Li2CdGeTe2Se2 in C2, monoclinic, missing Cd atom (V_Cd) by ML-r2SCAN+rVV10 with HSE06 band edges (remark: further charges may be stable) -> (-/0) acceptor level below the conduction band 1.33 eV
LiNb2O4N in Cmcm, orthorhombic, Li-on-N antisite (Li_N) by ML-r2SCAN with HSE06 band edges (remark: further charges may be stable) -> (-/0) acceptor level below the conduction band 0.37 eV
Sr3Sb4 in Fdd2, Ge on Sb's site by ML-HSE06 (remark: further charges may be stable) -> (-/0) acceptor level below the conduction band 0.47 eV
Cu3GaAl2Se6 in C2, monoclinic, missing Cu atom (V_Cu) by ML-r2SCAN with HSE06 band edges (remark: further charges may be stable) -> (-/0) acceptor level below the conduction band 1.86 eV
Cu2SiS3 in Cc, monoclinic, S-site As (As_S) by ML-r2SCAN with HSE06 band edges (remark: further charges may be stable) -> (-/0) acceptor level below the conduction band 1.77 eV
Ca3AsCl3 in Pm-3m, cubic, As-site C (C_As) by ML-r2SCAN+rVV10 with HSE06 band edges (remark: further charges may be stable) -> (-/0) acceptor level below the conduction band 1.60 eV
Bi2Ge3O9 in P6_3/m, hexagonal, Bi-site Sb (Sb_Bi) by ML-r2SCAN with HSE06 band edges (remark: further charges may be stable) -> (-/0) acceptor level below the conduction band 1.18 eV
NaPrCd2S4 in P-3m1, trigonal, missing Cd atom (V_Cd) by ML-HSE06 (remark: further charges may be stable; 4f levels left out) -> (-/0) acceptor level below the conduction band 1.90 eV
Zr2N2Se in P-3m1, N on Se's site by ML-HSE06 (remark: further charges may be stable) -> (-/0) acceptor level below the conduction band 1.16 eV
La2Hf2O7 (lanthanum hafnate) in Fd-3m, cubic, La-site Mg (Mg_La) by ML-DD-RSH-CAM (remark: further charges may be stable) -> (-/0) acceptor level below the conduction band 5.53 eV
SrMgF4 (strontium magnesium fluoride) in Cmc2_1, orthorhombic, F-site N (N_F) by ML-HSE06 (remark: further charges may be stable) -> (-/0) acceptor level below the conduction band 4.38 eV
C10H8Cl4O6Pb in C2/c, monoclinic, O-site N (N_O) by ML-HSE06 (remark: further charges may be stable) -> (-/0) acceptor level below the conduction band 2.79 eV